Source of all values: a machine-learned model estimating the named method's output, not calculations or measurements. Some random noise has been added.

The short answer is that the estimated r2SCAN work of adhesion (energy per area to part the interface into relaxed surfaces, leaving the impurity where the energy is lower) for the Sb(0001)/Al2O3(0001) (corundum structure) interface with F at a dose of 1.0e15 cm^-2 (remark: not checked against measurements) is 1.6 J m-2.
If estimated r2SCAN is used for the Ag(001)/Sc2O3(110) (bixbyite type) junction incorporating 5.1 atoms/nm² of Cl (remark: not checked against measurements), the resulting work of separation is about 0.2 J m-2.
For the relaxed adhesion energy (work per area to split the interface, minimized over which surface keeps the impurity) for Sn(100) deposited over 1.25 ML of Cl on SnO2(101) (rutile type) (remark: not checked against measurements), the estimated r2SCAN value is 0.1 J m-2.
According to estimated r2SCAN+rVV10, the work of adhesion (energy per area to part the interface into relaxed surfaces, leaving the impurity where the energy is lower) for Sn(100) on Si3N4(0001) (β-silicon nitride structure) with 5.3e14 atoms/cm² of C where the two meet (remark: this method failed its lab check) equals 0.84 J m-2.
With estimated r2SCAN, the relaxed separation work (lower of the values for leaving the impurity on the film or on the substrate) for the Ta(110)/TiAl-terminated Ti3AlN(001) (antiperovskite type) boundary decorated with 4.5e14 N atoms per square centimetre (remark: not checked against measurements) is 3.1 J m-2.
[estimated r2SCAN] The relaxed separation energy per unit area for the Pb(111)/MgF2(110) (rutile type) interface after the addition of 9.5 atoms of H per square nanometre (remark: not checked against measurements) is 0.0 J m-2.
Property: impurity-modified work of separation; system: an interface holding 11.3 Cl atoms per square nanometre between Pd(111) and MoB(112) (α-MoB type) (remark: not checked against measurements); estimated r2SCAN value: 0.7 J m-2.
Property: impurity-modified work of separation; system: the Pd(111)/C-terminated WC(0001) (tungsten carbide type) stack with C at 0.85 monolayer coverage between the layers (remark: this method has passed no lab check, and failed one on pairs that react); estimated r2SCAN+rVV10 value: about 3.3 J m-2.
Estimated work of adhesion (energy per area to part the interface into relaxed surfaces, leaving the impurity where the energy is lower) for the TiN(001)/ThO2(110) (fluorite type) boundary decorated with 1/2 ML of C (remark: not checked against measurements) (estimated r2SCAN): about 0.24 J m-2.
Applied to Sn(100)/Li3PO4(110) (lithiophosphate type) with Cl at an areal density of 11.3 nm^-2 between film and substrate (remark: not checked against measurements), estimated r2SCAN gives the film-substrate work of separation (including relaxation, with the impurity remaining on the surface where it is more stable) as 0.05 J m-2.
For a system consisting of the Zn(0001)/SrMoO4(001) (scheelite type) stack with 9.2 atoms of B per square nanometre between the layers (remark: this method failed a lab check: a work of adhesion's change between two substrates), the estimated r2SCAN+rVV10 separation energy per unit area (after relaxation, impurity kept on the side that minimizes the energy) is 0.59 J m-2.
